Estimates, from a fitted model

For each compound: ML-estimated lattice constant a [Å]; ML-estimated thermal conductivity κ [W/m·K]; ML-estimated average atomic volume [Å³ per atom]
CsPS3 (P3121) = 9.85 0.93 30.1
Ti2Cu2.98Li0.02 (P4/nmm) = 3.111 24.4 13.72
Yb2Gd10Ir3 (P4/mbm) = 10.48 1.88 29.2
HfCdCu2 (Fm-3m) = 6.41 34.8 15.85
CuNiSn2 (P-3m1) = 4.019 56 17.68
Fe2TeSe6 (P42/mnm) = 7.12 1.69 22.2
SiEu2Cu2O7 (P-421m) = 8.24 4.08 12.14
ZnFeSbAs2O7 (I41/a) = 9.77 1.59 14.13
PrCo9Ge4 (I4/mcm) = 7.40 5.4 13.24
TbBNi3 (Pm-3m) = 4.072 22.4 12.44
CsBeSb (P4/nmm) = 4.552 3.43 31.8
LuCdAu (P63mc) = 7.04 25.6 21.4
Ni0.89Mn0.11 (Fm-3m) = 6.277 83 11.21
Cu0.6Ag0.4I (F-43m) = 6.056 0.501 30.2
LiCaScF6 (P321) = 5.353 3.92 12.10
MnSiSe (P4/nmm) = 3.912 6.6 19.13
DyAl3Ni2 (P6/mmm) = 6.46 30.9 15.96
Cd0.4Hg4.6Ga2Te8 (F-43m) = 7.51 0.73 32.0
TmMgPb (P-62m) = 6.51 8.3 25.6
PdMoMn (Im-3m) = 3.381 24.7 14.84
Ir0.1Cr0.9O2 (P42/mnm) = 4.545 10.3 9.67
MoNa3Se4 (P-43m) = 7.71 1.19 28.6
Rb3AgCr2O8 (P-3m1) = 6.051 0.99 17.63
Cs2TlGaCl6 (I4/mmm) = 9.44 0.425 32.5
Rb3Ho2Cl9 (R-3c) = 9.36 0.91 30.5
SrBaGa2 (P-62m) = 6.001 3.92 32.0
YbCl (Pm-3m) = 4.206 2.04 26.4
Zn0.96Cd0.04Se (F-43m) = 5.746 8.1 22.9
Na4Ge4SnH2O13 (P4nc) = 9.01 1.83 12.75
CsEuO2 (P63/mmc) = 3.750 2.43 19.63
HoAlFe2 (P63/mmc) = 5.585 9.0 16.30
Zn0.68Mn0.32Se (F-43m) = 5.760 3.74 23.6